Estimated by a model fitted to DFT

We ran surrogate r2SCAN on interstitial Ni atoms with charge 0 in anatase TiO2 and found that its kinetic barrier to long-range diffusion is 0.62 eV.
We ran ML-predicted HSE06 on La on Ga's site next to interstitial Be in wurtzite GaN and found that its binding energy for La_Ga(0) + Be_i(+2) → La_Ga–Be_i(+2) is 0.41 eV.
When mobile interstitial Sb [-1] in SnO2 [P42/mnm] (rutile) is calculated with surrogate HSE06, the long-range migration barrier is 0.92 eV.
When Na on the Al sublattice as a nearest neighbour of the C_Al substitutional defect in theta-Al2O3 is calculated with ML-estimated HSE06, the neutral-state association energy is 5.12 eV.
When the nearest-neighbour pair of the As-on-O substitution and Be occupying one Ga site in InGaZnO4 [P2/m] (an ordered alloy) is calculated with surrogate HSE06 (remark: shallow levels aren't counted), the energy of the 0/-1 transition below the conduction band bottom is 0.58 eV.
When the N_O-Be_i pair in ferroelectric orthorhombic HfO2 is calculated with ML-predicted HSE06, the binding energy (positive if they attract) (N_O(+5) + Be_i(+2) → N_O–Be_i(+7)) is -1.09 eV.
When a Lu_Si substitution beside silver at a silicon site in silicon is calculated with surrogate HSE06 (remark: shallow levels aren't counted), the +1/0 ionization level above the VBM is 0.29 eV.
We ran ML-HSE06 on Nb on the Ga site beside substitutional Cl on the O sublattice in β-Ga2O3 and found that its fixed-charge binding energy for Cl_O(+1) + Nb_Ga(+1) → Cl_O–Nb_Ga(+2) is -0.61 eV.